Surrogate-model predictions

ML-estimated r²SCAN+rVV10 run on Pm-3m Pd3Sn(100) on P-3m1 MgO2H2(0001) (remark: this method failed a lab check: work of separation) finished: work of separation = 0.63 J/m²
ML-estimated r²SCAN+rVV10 run on film of Au(111) on YPtSb(110) (remark: this method failed a lab check: work of separation) finished: work of separation = 2.1 J/m²
ML-estimated r²SCAN+rVV10 run on Pnma Ca3SiO(110) on P63/mmc WS2(0001) finished: work of separation = 0.68 J/m²
ML-estimated r²SCAN+rVV10 run on film of ScPt(110) on LaZn₅(0001) finished: work of separation = 2.61 J/m²
ML-estimated r²SCAN+rVV10 run on film of Ba₂ZnSb₂(110) on InSe(0001) (P6₃/mmc) finished: work of separation = 0.34 J/m²
ML-estimated r²SCAN+rVV10 run on film of ZrW₂(100) on SrTe(100) (remark: this method failed a lab check: work of separation) finished: work of separation = 1.34 J/m²
ML-estimated r²SCAN+rVV10 run on film of ThNi₂(101̄0) on Si(100) (remark: this method failed a lab check: work of separation) finished: work of separation = 4.5 J/m²
ML-estimated r²SCAN+rVV10 run on film of Nb₂C(100) on BaAu₂O₄(100) (remark: this method failed a lab check: work of separation) finished: work of separation = 5.08 J/m²
ML-estimated r²SCAN+rVV10 run on Cmc21 Gd3GaO6(110) on Pbcm PbO(100) finished: work of separation = 0.46 J/m²
ML-estimated r²SCAN+rVV10 run on R-3m PdCoO2(01-12) on P63/mmc V2GaC(0001) finished: work of separation = 4.4 J/m²
ML-estimated r²SCAN+rVV10 run on film of Bi₂Se₃(0001) on SnS(100) finished: work of separation = 0.3 J/m²
ML-estimated r²SCAN+rVV10 run on Fm-3m Cu(100) on I4/mmm BaO2(001) (remark: this method failed a lab check: work of separation) finished: work of separation = 0.89 J/m²
ML-estimated r²SCAN+rVV10 run on film of ZrAl₃(001) on ScB₂(112̄0) finished: work of separation = 3.06 J/m²
ML-estimated r²SCAN+rVV10 run on film of TbHg(110) on HoTl(111) finished: work of separation = 2.08 J/m²
ML-estimated r²SCAN+rVV10 run on RuAl(110)/LiGaO₂(100) (remark: this method failed a lab check: a work of adhesion's change between two substrates) finished: work of separation = 1.91 J/m²
ML-estimated r²SCAN+rVV10 run on film of SnS(100) on MgMoN₂(101̄2) finished: work of separation = 0.64 J/m²